Machine-learning estimates, not calculations

Crystal  Space group  Case  Theory  Remark  Result
bixbyite In2O3  -  Be on In's site next to Ga on In's site  ML-HSE06  shallow levels aren't counted  transition level above valence band (0/-1) 1.27 eV
silicon  -  B on Si's site next to interstitial Li  ML-HSE06  -  binding energy with the Fermi level at the valence band's top 0.34 eV
wurtzite AlN  -  nearest-neighbor pair of a Li atom at an interstitial site and Fe on the Al site  estimated HSE06  -  equilibrium binding energy at mid-gap 0.48 eV
cubic diamond (C)  -  interstitial K atom paired with an interstitial vanadium atom  ML-predicted HSE06  -  binding energy for K$_\text{i}^{1+}$ + vanadium$_\text{i}^{0}$ -> (K$_\text{i}$-vanadium$_\text{i}$)$^{1+}$ (isolated defects minus complex) 1.18 eV
monoclinic HfO2  P21/c  Fe on Hf's site next to a vacancy of O  estimated HSE06  -  binding energy with the Fermi level at the host's own trapped hole's level -0.1 eV
alpha-quartz SiO2  P3221  F_i-Si_i pair  ML-estimated HSE06  -  binding energy in the neutral charge state 4.34 eV
ZB GaAs  -  interstitial Be in the first coordination shell of an interstitial Li atom  estimated HSE06  -  binding energy of the neutral pair 0.35 eV
α-Al2O3  R-3c  Zn at a site normally held by Al immediately neighbouring one As atom in place of a host O atom  ML-estimated HSE06  -  binding energy of the +5 complex 2.87 eV
MgO  Fm-3m  Hf_Mg-K_i pair  ML-HSE06  -  complex binding energy for total charge +2 -0.32 eV
bromellite (BeO)  -  first-neighbour pair formed by substitutional Cd on the Be site and substitutional La on the Be site  surrogate HSE06  shallow levels aren't counted  location of ε(+2/+1) above the valence band edge 0.82 eV
β-Si3N4  -  Re_Si substitutional defect and C at a site normally held by Si side by side  surrogate HSE06  -  reaction energy gain for C_Si(-2) + Re_Si(-1) → C_Si–Re_Si(-3) 1.01 eV
Si2N2O  Cmc21  complex of iron replacing a silicon atom and substitutional tantalum on the silicon sublattice  ML-estimated HSE06  -  energy lowering upon pairing, Fe_Si(-2) + Ta_Si(0) → Fe_Si–Ta_Si(-2) 0.79 eV
hexagonal La2O3  -  single Cl atom replacing O in the first coordination shell of a single Y atom replacing La  ML-estimated HSE06  -  neutral-state association energy 0.4 eV
4H-SiC  -  N atom occupying a Si site next to substitutional Zn on the C sublattice  ML-predicted HSE06  shallow levels aren't counted  +1/0 level, VBM-referenced 0.74 eV
monoclinic ZrO2  -  nearest-neighbor pair of P substituting for O and a Nb atom occupying a Zr site  estimated HSE06  shallow levels aren't counted  -1/-2 level relative to the VBM 4.68 eV
litharge-type SnO  -  complex of a single Ga atom replacing Sn and one Cr atom in an interstitial position at nearest-neighbour separation  ML-estimated HSE06  shallow levels aren't counted  E(+2/+1) − E_VBM 0.29 eV